Estimated by a model fitted to DFT

formula; space group; system; theory; remark; result
monoclinic ZrO2; P21/c; F on O's site next to Re on Zr's site; estimated HSE06; -; neutral binding energy 0.57 eV
HfO2; Pca21; nearest-neighbor pair of indium at a hafnium site and fluorine substituting for oxygen; ML-predicted HSE06; -; binding energy, neutral complex from neutral partners 5.48 eV
α-Al2O3; -; Hf occupying one Al site and one Cu atom in place of a host Al atom side by side; ML-HSE06; shallow levels aren't counted; location of ε(+1/0) above the valence band edge 1.1 eV
diamond; -; O_i defect in the first coordination shell of Ag occupying one C site; estimated HSE06; -; defect-pair binding energy for Ag_C(-3) + O_i(0) → Ag_C–O_i(-3) 1.45 eV
silicon; -; Sb on Si's site next to interstitial Cu; estimated HSE06; shallow levels aren't counted; ε(+2/+1) − E_V 0.63 eV
GeO2; P3121; +3 state of vacancy-mediated N_O (V_O partner), α-quartz; estimated r2SCAN; -; kinetic barrier to long-range diffusion 2.53 eV
wurtzite AlN; -; S substituting for N paired with Ta substituting for Al; surrogate HSE06; -; E_B (neutral) 1.1 eV
α-quartz SiO2; -; Ge_Si substitutional defect as a nearest neighbour of the C_i defect; ML-HSE06; -; neutral-state association energy 0.55 eV
h-BN; -; W on B's site next to interstitial Cl; surrogate HSE06; shallow levels aren't counted; transition level for +1/0 relative to the VBM 2.84 eV